Estimated by a model fitted to DFT

crystal & method & remark & result \\
\hline
Pbcn Mo2C(101) on Fdd2 Y3Ge5(010) & estimated r2SCAN+rVV10 & - & work of interfacial separation 3.2 J/m^2 \\
YPtSb (110) on PtO$_{2}$ (100) & estimated r2SCAN+rVV10 & - & work of interfacial separation 3.6 J/m^2 \\
Pm-3m LaCd(110) on Im-3m Na(110) & estimated r2SCAN+rVV10 & - & work of interfacial separation 0.8 J/m^2 \\
MgSe$_{2}$ (100) on cubic ZnS (110) & estimated r2SCAN+rVV10 & - & work of interfacial separation 0.4 J/m^2 \\
P-3m1 La2O2S(01-11) on Fdd2 Ba3P4(010) & estimated r2SCAN+rVV10 & - & work of interfacial separation 0.6 J/m^2 \\
InSb (110) on Li$_{2}$CN$_{2}$ (101) & estimated r2SCAN+rVV10 & - & work of interfacial separation 0.3 J/m^2 \\
ScSi (010) on As$_{2}$Te$_{3}$ (001) & estimated r2SCAN+rVV10 & this method failed a lab check: work of separation & work of interfacial separation 1.7 J/m^2 \\
HgPo (110) on NaI (100) & estimated r2SCAN+rVV10 & this method failed a lab check: work of separation & work of interfacial separation 0.3 J/m^2 \\
Ba$_{3}$Nb$_{2}$O$_{8}$ (0001) on InN (10$\bar{1}$0) & estimated r2SCAN+rVV10 & - & work of interfacial separation 0.9 J/m^2 \\
Sb$_{2}$S$_{3}$ (101) on PtO$_{2}$ (100) & estimated r2SCAN+rVV10 & - & work of interfacial separation 1.2 J/m^2 \\
I4/mmm TiGa3(112) on Fm-3m KBr(100) & estimated r2SCAN+rVV10 & this method failed a lab check: work of separation & work of interfacial separation 0.3 J/m^2 \\
Lu$_{2}$Ti$_{2}$O$_{7}$ (110) on NaTmS$_{2}$ (0001) & estimated r2SCAN+rVV10 & - & work of interfacial separation 0.6 J/m^2 \\
BeO (11$\bar{2}$0) on ThNiSn (110) & estimated r2SCAN+rVV10 & - & work of interfacial separation 0.7 J/m^2 \\
I41/amd YSi2(103) on P63/mmc Ti2GaC(0001) & estimated r2SCAN+rVV10 & - & work of interfacial separation 3.7 J/m^2 \\
Im-3m Fe(100) on P6/mmm YSi2(10-11) & estimated r2SCAN+rVV10 & - & work of interfacial separation 3.5 J/m^2 \\
TaSi$_{2}$ (0001) on VFeSb (100) & estimated r2SCAN+rVV10 & this method failed a lab check: work of separation & work of interfacial separation 3.2 J/m^2 \\
YB$_{12}$ (111) on Ta$_{2}$AlC (0001) & estimated r2SCAN+rVV10 & - & work of interfacial separation 8.1 J/m^2 \\
As (0001) on RuB$_{2}$ (001) & estimated r2SCAN+rVV10 & - & work of interfacial separation 1.6 J/m^2 \\
Al (111) on Pr$_{2}$O$_{2}$Se (01$\bar{1}$1) & estimated r2SCAN+rVV10 & this method failed a lab check: work of separation & work of interfacial separation 0.9 J/m^2 \\
TmOI (001) on MgO$_{2}$H$_{2}$ (0001) & estimated r2SCAN+rVV10 & - & work of interfacial separation 0.2 J/m^2 \\
Fm-3m LaSe(100) on P21212 Pd7Se4(010) & estimated r2SCAN+rVV10 & - & work of interfacial separation 2.3 J/m^2 \\
Im-3m Li(111) on Fm-3m Au(111) & estimated r2SCAN+rVV10 & - & work of interfacial separation 2.5 J/m^2 \\
hexagonal La (0001) on LuPd (100) & estimated r2SCAN+rVV10 & - & work of interfacial separation 2.6 J/m^2 \\
interface between Ag (001) and HfSi$_{2}$ (101) & estimated r2SCAN+rVV10 & this method has passed no lab check, and failed one on pairs that react & work of separation (WoS) 2 J/m^2 \\